{"formula": "Ca4Ta2In2TeO15", "sg": "P2_1/c", "xc": "ML-DFT-r2SCAN", "remark": "without LO-TO splitting", "highest zone-center phonon frequency [cm-1]": 827}
{"formula": "KTbS2(10-14) (R-3m)/CaCO3(10-11) (R-3c) heterojunction", "xc": "ML-r2SCAN+rVV10 with HSE06 band edges", "remark": "4f levels left out", "valence offset (film less substrate) [eV]": 2.07}
{"formula": "NiK7Br12(10-14)", "sg": "R-3", "xc": "ML-DFT-r2SCAN", "surface energy [J/m2]": 0.15}
{"formula": "CuS(0001) (P6_3/mmc)/BaBiO3(111) (C2/m) Schottky contact", "xc": "ML-r2SCAN+rVV10 with HSE06 band edges", "remark": "this method failed a lab check", "electron barrier [eV]": -0.18}
{"formula": "GaAs–In0.25Al0.75As0.25P0.75 heterointerface grown on In0.25Ga0.75As(001)", "xc": "ML-HSE06 + spin-orbit coupling", "remark": "this method failed a lab check", "hole barrier from the first layer into the second [eV]": 0.68}
{"formula": "Al2GeSb2", "sg": "C2/c", "xc": "ML-DFT-HSE06", "estimated band gap [eV]": 0.83}
{"formula": "Ti5Sn3 on ZnTe(001)", "xc": "ML-DFT-r2SCAN", "interface energy [J/m²]": 0.43}
{"formula": "interface between PtIn2 and AlGaN2(0001)", "xc": "ML-r2SCAN with HSE06 band edges", "remark": "this method failed a lab check", "electron barrier [eV]": 1.69}